Learned estimates of DFT results for known or invented materials (not simulated directly):

When NbSi2 on GaN(000-1) is calculated with ML-r2SCAN with HSE06 band edges (remark: this method failed a lab check), the electron injection barrier is 0.1 eV. When the (101) facet of AgAlSiO₄ [No. 62] (from the bulk band edges) is calculated with ML-r²SCAN, the E_vac − E_VBM is 6.3 eV. When amorphous Hf0.8Nb0.2O2.1 on AlGaAs2 is calculated with ML-r2SCAN with hybrid band edges (remark: a learned potential made the glass; this method failed a lab check), the conduction band step from AlGaAs₂ to Hf₀.₈Nb₀.₂O₂.₁ is 0.7 eV. We ran ML-r2SCAN+rVV10 with HSE06 band edges on the Pd₂Si(101̄0) (P6̄2m)/AlSb(110) (F4̄3m) interface (remark: this method failed a lab check) and found that its electron injection barrier is 1.0 eV. When the VP/CdTe(110) interface is calculated with ML-r2SCAN with HSE06 band edges (remark: this method failed a lab check), the electron injection barrier is 0.2 eV. We ran ML-HSE06 with spin–orbit coupling on Hg0.375Zn0.625S0.25Te0.75/GaAs on GaAs(001) (remark: this method failed a lab check) and found that its conduction band step from Hg₀.₃₇₅Zn₀.₆₂₅S₀.₂₅Te₀.₇₅ to GaAs is 0.1 eV. When amorphous Ta₀.₆₇Ba₀.₁₉Si₀.₁₄O₂.₁₄₅ is calculated with ML-r2SCAN+rVV10 (remark: a learned potential made the glass), the ΔE_form is -3.1 eV/atom. We ran ML-r²SCAN on the (01-12) surface of NaTbO2 [R-3m] (remark: 4f levels left out) and found that its E_vac − E_VBM is 4.6 eV. When scandium tin germanide (Sc₅SnGe₂) [No. 140] is calculated with ML-r²SCAN, the estimated band gap Eg is 0.0 eV. We ran ML-r2SCAN+rVV10 on Ag(001) deposited on La₂SiO₅(1̄01) (X1 oxyorthosilicate type) (remark: this method failed a lab check) and found that its interfacial work of separation is 0.7 J/m². When amorphous La₀.₇₃Al₀.₂₇O₁.₅ is calculated with ML-r2SCAN+rVV10 (remark: a learned potential made the glass), the Young's modulus E is 84 GPa. We ran ML-r2SCAN with hybrid band edges on a-Dy₂Si₂O₇ on single-layer MoS₂ (remark: a learned potential made the glass; this method failed a lab check; 4f levels left out) and found that its conduction band step from MoS₂ to Dy₂Si₂O₇ is 3.0 eV. When La₃SbSe₂ [No. 12] is calculated with ML-r2SCAN+rVV10, the estimated band gap Eg is 0.0 eV. When NaTlO₂(101̄4) (R3̄m) deposited on MgO(100) (Fm3̄m) is calculated with ML-r2SCAN+rVV10 with HSE06 band edges, the valence band step from MgO to NaTlO₂ is 0.1 eV. We ran ML-r2SCAN+rVV10 with HSE06 band edges on the Zr(0001)/single-layer WSe₂ junction (remark: this method failed a lab check) and found that its electron injection barrier is 0.7 eV. When Cu₂GeTe₃(101) (Imm2) deposited on LiRhO₂(101̄4) (R3̄m) is calculated with ML-r2SCAN+rVV10 (remark: this method failed a lab check), the interfacial work of separation is 1.1 J/m². When amorphous Si₀.₆₉Mg₀.₃₁O₁.₆₉ is calculated with an ML model of a learned potential, the ρ is 2.4 g/cm^3. We ran ML-r²SCAN on amorphous Si₀.₅₇Mg₀.₂₅Y₀.₁₈O₁.₆₆ (remark: a learned potential made the glass) and found that its energy of formation per atom is -3.1 eV/atom. We ran ML-r2SCAN+rVV10 on NaErS₂(0001) (R3̄m) deposited on MgO(100) (Fm3̄m) (remark: this method failed a lab check) and found that its interfacial work of separation is 0.4 J/m². We ran ML-r2SCAN+rVV10 on cesium cerium lanthanum sulfide (Cs₄Ce₃LaS₈) [No. 166] and found that its effective mass of electrons is 0.9 mₑ. We ran ML-r2SCAN+U and HSE06 on Ca₈TiSn₃Ir₄O₂₄ [No. 5] and found that its εs is 19. When amorphous Ti0.5Ta0.5O1.93N0.21 on GaN is calculated with ML-r2SCAN with hybrid band edges (remark: a learned potential made the glass; this method failed a lab check), the conduction band step from GaN to Ti₀.₅Ta₀.₅O₁.₉₃N₀.₂₁ is 0.7 eV. When tungsten rhenium silicide (W₅ReSi₁₂) [No. 67] is calculated with ML-r²SCAN, the shear modulus is 195 GPa. We ran ML-r2SCAN+rVV10 on bismuth copper oxide (BiCu₃O₄) [No. 139] and found that its ħω_p is 1.9 eV. We ran ML-HSE06 with spin–orbit coupling on In0.1875Ga0.8125Sb/In0.375Ga0.625As on AlAs0.4375P0.5625(001) (remark: this method failed a lab check) and found that its valence band step from In₀.₃₇₅Ga₀.₆₂₅As to In₀.₁₈₇₅Ga₀.₈₁₂₅Sb is 1.1 eV. We ran ML-r²SCAN on the (110) facet of lanthanum tin oxide (La₂SnO₅) [No. 127] (from the bulk band edges) and found that its E_vac − E_VBM is 5.6 eV. When RbNa₃Cr₄In₄Te₁₄ [No. 2] is calculated with ML-r2SCAN+rVV10, the K0 is 29 GPa. We ran ML-r²SCAN on calcium platinum antimonide (Ca₃Pt₇Sb₄) [No. 8] and found that its ħω_p is 2.9 eV. When Ga₂CrClO₈ [No. 65] is calculated with ML-r2SCAN+U and HSE06, the εs is 28. We ran ML-r²SCAN on Y dissolved in Co at 550 K and found that its Gibbs free energy of grain boundary segregation is -1.5 eV. We ran ML-HSE on Cu₆GeWS₈ [No. 216] and found that its estimated band gap Eg is 1.7 eV. When the (201̄) facet of tantalum iridium boride (TaIr₂B₂) [No. 9] is calculated with ML-r²SCAN, the workfunction is 4.9 eV.